{"compound": "bilayer Sb2SeS2", "method": "ML-r2SCAN+rVV10", "remark": "this method failed a lab check", "work of separation W_sep [J m-2]": 0.29}
{"compound": "bilayer Li3SO3(OH)", "method": "ML-r2SCAN+rVV10", "remark": "this method failed a lab check", "work of separation W_sep [J m-2]": 0.30}
{"compound": "bilayer OsS2", "method": "ML-r2SCAN+rVV10", "remark": "this method failed a lab check", "work of separation W_sep [J m-2]": 0.45}
{"compound": "bilayer ScOBr", "method": "ML-r2SCAN+rVV10", "remark": "this method failed a lab check", "work of separation W_sep [J m-2]": 0.21}
{"compound": "bilayer CoSe", "method": "ML-r2SCAN+rVV10", "remark": "this method failed a lab check", "work of separation W_sep [J m-2]": 0.38}
{"compound": "bilayer TaRuTe4", "method": "ML-r2SCAN+rVV10", "remark": "this method failed a lab check", "work of separation W_sep [J m-2]": 0.36}
{"compound": "bilayer TiNBr (group 59)", "method": "ML-r2SCAN+rVV10", "remark": "this method failed a lab check", "work of separation W_sep [J m-2]": 0.25}
{"compound": "bilayer Nb3SBr7", "method": "ML-r2SCAN+rVV10", "remark": "this method failed a lab check", "work of separation W_sep [J m-2]": 0.25}
{"compound": "bilayer TiNBr", "method": "ML-r2SCAN+rVV10", "remark": "this method failed a lab check", "work of separation W_sep [J m-2]": 0.25}
{"compound": "bilayer CuBiAs2Se6", "method": "ML-r2SCAN+rVV10", "remark": "this method failed a lab check", "work of separation W_sep [J m-2]": 0.30}
{"compound": "bilayer Cu2ScTe2", "method": "ML-r2SCAN+rVV10", "remark": "this method failed a lab check", "work of separation W_sep [J m-2]": 0.36}
{"compound": "bilayer CaHCl", "method": "ML-r2SCAN+rVV10", "remark": "this method failed a lab check", "work of separation W_sep [J m-2]": 0.36}
{"compound": "bilayer Ta2Se3", "method": "ML-r2SCAN+rVV10", "remark": "this method failed a lab check", "work of separation W_sep [J m-2]": 0.36}
{"compound": "bilayer WLi2Se4", "method": "ML-r2SCAN+rVV10", "remark": "this method failed a lab check", "work of separation W_sep [J m-2]": 0.21}
{"compound": "bilayer SiI", "method": "ML-r2SCAN+rVV10", "remark": "this method failed a lab check", "work of separation W_sep [J m-2]": 0.21}
{"compound": "bilayer InNiTe4", "method": "ML-r2SCAN+rVV10", "remark": "this method failed a lab check", "work of separation W_sep [J m-2]": 0.47}
{"compound": "bilayer BePSe3", "method": "ML-r2SCAN+rVV10", "remark": "this method failed a lab check", "work of separation W_sep [J m-2]": 0.25}
{"compound": "bilayer PtTeSe", "method": "ML-r2SCAN+rVV10", "remark": "this method failed a lab check", "work of separation W_sep [J m-2]": 0.39}
{"compound": "bilayer V2MnS4", "method": "ML-r2SCAN+rVV10", "remark": "this method failed a lab check", "work of separation W_sep [J m-2]": 0.37}
{"compound": "bilayer CuSe2Cl", "method": "ML-r2SCAN+rVV10", "remark": "this method failed a lab check", "work of separation W_sep [J m-2]": 0.28}
{"compound": "bilayer MnS2", "method": "ML-r2SCAN+rVV10", "remark": "this method failed a lab check", "work of separation W_sep [J m-2]": 0.30}
{"compound": "bilayer ScOCl", "method": "ML-r2SCAN+rVV10", "remark": "this method failed a lab check", "work of separation W_sep [J m-2]": 0.21}
{"compound": "bilayer CoMn2N2S2", "method": "ML-r2SCAN+rVV10", "remark": "this method failed a lab check", "work of separation W_sep [J m-2]": 0.38}
{"compound": "bilayer AgCSO3F3", "method": "ML-r2SCAN+rVV10", "remark": "this method failed a lab check", "work of separation W_sep [J m-2]": 0.15}